{"formula": "BaEuF₄", "sg": "P2₁/m, #11", "case": "(10-1) surface plane", "xc": "ML-DFT-r2SCAN", "estimated surface bandgap Eg [eV]": 1.06}
{"formula": "BaYCuTe₃", "sg": "Cmcm, #63", "case": "(130) surface plane", "xc": "ML-r2SCAN+rVV10", "estimated surface bandgap Eg [eV]": 0.78}
{"formula": "Sr₃CaNb₂O₉", "sg": "P-3m1, #164", "case": "(01-12) surface plane", "xc": "ML-DFT-r2SCAN", "estimated surface bandgap Eg [eV]": 3.17}
{"formula": "FeVO4", "sg": "P21", "case": "(001) surface", "xc": "ML-DFT-r2SCAN", "estimated surface bandgap Eg [eV]": 2.04}
{"formula": "HfP₂O₆", "sg": "C2/m, #12", "case": "(001) surface plane", "xc": "ML-r2SCAN+U", "estimated surface bandgap Eg [eV]": 3.98}
{"formula": "Y₂MgFeO₆", "sg": "P2₁/c, #14", "case": "(10-1) surface plane", "xc": "ML-r2SCAN+U", "estimated surface bandgap Eg [eV]": 0.86}
{"formula": "RuV3O9", "sg": "C2/c", "case": "(100) surface", "xc": "ML-r2SCAN+U", "estimated surface bandgap Eg [eV]": 0.42}
{"formula": "K₂VTe₃", "sg": "P-1, #2", "case": "(10-1) surface plane", "xc": "ML-DFT-r2SCAN", "estimated surface bandgap Eg [eV]": 0.76}